Surrogate-model predictions

| Crystal | Method | Remark | Result |
|---|---|---|---|
| Im-3m Cs(111) on P-6m2 LiPd(0001) | surrogate r2SCAN+rVV10 | - | interface separation energy 1.43 J/m2 |
| TiAlN2 (110) [rock salt (100)] on top of LaCd (110) | surrogate r2SCAN+rVV10 | - | interface separation energy 1.41 J/m2 |
| Pb2O3 (10-1) on top of Bi2O2Se (103) | surrogate r2SCAN+rVV10 | - | interface separation energy 0.83 J/m2 |
| Zr9S2 (001) on top of TiTc (100) | surrogate r2SCAN+rVV10 | - | interface separation energy 5.5 J/m2 |
| C2/m Zn2V2O7(110) on P63/mmc LaSeF(10-12) | surrogate r2SCAN+rVV10 | - | interface separation energy 1.13 J/m2 |
| Ga(010) on ZrN(110) (rock salt structure) | surrogate r2SCAN+rVV10 | this method has passed no lab check, and failed one on pairs that react | work of interfacial separation per unit area 2.43 J/m2 |
| NiSi2 (111) on top of NaHoS2 (0001) | surrogate r2SCAN+rVV10 | this method failed a lab check: work of separation | interface separation energy 0.4 J/m2 |
| HoMg (100) on top of SnO (001) | surrogate r2SCAN+rVV10 | this method failed a lab check: work of separation | interface separation energy 1.56 J/m2 |
| Ru4Si3 (001) on top of CaHCl (001) | surrogate r2SCAN+rVV10 | this method failed a lab check: work of separation | interface separation energy 0.37 J/m2 |
| SrGa4 (112) on top of VN (100) | surrogate r2SCAN+rVV10 | - | interface separation energy 1.01 J/m2 |
| Ba(110) on Nb2C(01−12) (anti-CdI2 structure) | surrogate r2SCAN+rVV10 | this method has passed no lab check, and failed one on pairs that react | work of interfacial separation per unit area 1.65 J/m2 |
| VIr3 (100) on top of CsS (010) | surrogate r2SCAN+rVV10 | this method failed a lab check: work of separation | interface separation energy 1.72 J/m2 |
| Al (001)/N-ended δ-MoN-structured MoN (11−20) interface | surrogate r2SCAN+rVV10 | this method has passed no lab check, and failed one on pairs that react | work of interfacial separation per unit area 1.97 J/m2 |
| Nb2C (100) on top of Mo (110) | surrogate r2SCAN+rVV10 | - | interface separation energy 3.81 J/m2 |
| ZrB12 (100) on top of Na (100) | surrogate r2SCAN+rVV10 | - | interface separation energy 1.5 J/m2 |
| R-3m PdCoO2(01-12) on I4/mmm Sr2ZnN2(110) | surrogate r2SCAN+rVV10 | this method failed a lab check: work of separation | interface separation energy 1.37 J/m2 |
| RuO2 (110) on top of TbHg (110) | surrogate r2SCAN+rVV10 | - | interface separation energy 4.13 J/m2 |
| SrSnO3 (010) on top of SrHfO3 (010) | surrogate r2SCAN+rVV10 | - | interface separation energy 3.21 J/m2 |
| Ce (001)/ruthenium diboride-structured RuB2 (110) interface | surrogate r2SCAN+rVV10 | this method has passed no lab check, and failed one on pairs that react | work of interfacial separation per unit area 3.96 J/m2 |
| Nb (100) on top of hexagonal MoTe2 (0001) | surrogate r2SCAN+rVV10 | this method failed a lab check: work of separation | interface separation energy 1.49 J/m2 |
| LaYO3 (001) on top of MgO (100) | surrogate r2SCAN+rVV10 | - | interface separation energy 0.88 J/m2 |
| SrO (100) on top of Er2O2Se (01-11) | surrogate r2SCAN+rVV10 | - | interface separation energy 0.85 J/m2 |
| Fm-3m ScS(100) on R-3m Bi2Te3(0001) | surrogate r2SCAN+rVV10 | this method failed a lab check: work of separation | interface separation energy 0.7 J/m2 |
| TaSi2 (10-10) on top of ZnAl2O4 (110) | surrogate r2SCAN+rVV10 | this method failed a lab check: work of separation | interface separation energy 2 J/m2 |
| P4/nmm Bi2OS2(001) on Pm-3m SrTiO3(100) | surrogate r2SCAN+rVV10 | - | interface separation energy 1.17 J/m2 |
| Cu15Si4 (100) on top of TaP (001) | surrogate r2SCAN+rVV10 | - | interface separation energy 4.24 J/m2 |
| P42/mnm MoO2(001) on R-3m BaSiF6(10-10) | surrogate r2SCAN+rVV10 | this method failed a lab check: work of separation | interface separation energy 0.65 J/m2 |
| TaRu (101) on top of Si (110) | surrogate r2SCAN+rVV10 | this method failed a lab check: work of separation | interface separation energy 4.01 J/m2 |
| Pt3Si (11-1) on top of Hf2Si (001) | surrogate r2SCAN+rVV10 | - | interface separation energy 5.05 J/m2 |
| Ti2AlN (0001) on top of BeSe (110) | surrogate r2SCAN+rVV10 | this method failed a lab check: work of separation | interface separation energy 2.36 J/m2 |
| PdCu3 (111) on top of NdMg2 (111) | surrogate r2SCAN+rVV10 | - | interface separation energy 2.68 J/m2 |
| NbIr3 (110) on top of Cr2AlC (0001) | surrogate r2SCAN+rVV10 | - | interface separation energy 5.53 J/m2 |